Machine-learning estimates, not calculations

formula & symmetry & case & theory & result \\
\hline
SiC & - & interstitial Ti, q = 0, 3C & ML-predicted HSE06 & kinetic barrier to long-range diffusion 2.31 eV \\
CdTe & - & La_Cd with a neighbouring V_Cd in the -1 charge state, zinc-blende & estimated r2SCAN & activation energy for migration 1.46 eV \\
ZnS & - & interstitially diffusing Br in the +1 charge state, zinc-blende & ML-estimated HSE06 & migration barrier 0.74 eV \\
BeO & - & Ti(i) in charge state 0, wurtzite & ML-predicted r2SCAN & long-range migration barrier 1.23 eV \\
Al2O3 & C2/m & +3 state of interstitially diffusing Bi, θ-phase & ML-predicted r2SCAN & long-range migration barrier 1.55 eV \\
monoclinic ZrO2 & - & B substituting Zr and migrating via a Zr vacancy [-5] & ML-r2SCAN & kinetic barrier to long-range diffusion 2.16 eV \\
silicon & - & 0 state of interstitially diffusing Sb & surrogate HSE06 & migration barrier 0.83 eV \\
cuprite Cu2O & - & mobile interstitial Zn [0] & surrogate r2SCAN & rate-limiting migration barrier 0.4 eV \\
GaSb & - & Mo in interstitial configuration carrying total charge +3, zinc-blende & estimated r2SCAN & migration barrier 1.48 eV \\
BAs & F-43m & C migration by the interstitial mechanism, zinc-blende, charge -1 & ML-HSE06 & migration enthalpy 1.23 eV \\